{"formula": "ScYSe3", "sg": "Pnma, No. 62", "xc": "ML-r2SCAN + SOC", "valence spin splitting coefficient α [eV Å]": 0.0000}
{"formula": "K6Sr2U3InF31", "sg": "C222, No. 21", "xc": "ML-r2SCAN + SOC", "valence spin splitting coefficient α [eV Å]": 0.0827}
{"formula": "Na5Se3S2O10", "sg": "Pnma, No. 62", "xc": "ML-r2SCAN + SOC", "valence spin splitting coefficient α [eV Å]": 0.0000}
{"formula": "BaCa9HgAs2S8", "sg": "Cc, No. 9", "xc": "ML-r2SCAN + SOC", "valence spin splitting coefficient α [eV Å]": 0.1095}
{"formula": "Cs4SnMg3F12", "sg": "R-3m, No. 166", "xc": "ML-r2SCAN + SOC", "valence spin splitting coefficient α [eV Å]": 0.0000}
{"formula": "Al9O12(AsO4)", "sg": "P3, No. 143", "xc": "ML-r2SCAN + SOC", "valence spin splitting coefficient α [eV Å]": 0.0208}
{"formula": "BaLuIO6", "sg": "P-31c, No. 163", "xc": "ML-r2SCAN + SOC", "valence spin splitting coefficient α [eV Å]": 0.0000}
{"formula": "gallium sesquisulfide", "sg": "Cc, No. 9", "xc": "ML-r2SCAN + SOC", "valence spin splitting coefficient α [eV Å]": 0.0912}